Predictions of a model fitted to DFT:

Q: What does ML-r2SCAN shifted to the HSE06 gap give for K<sub>5</sub>AtO<sub>6</sub> [C2/m]?
A: The index of refraction n for 589 nm light is 1.82.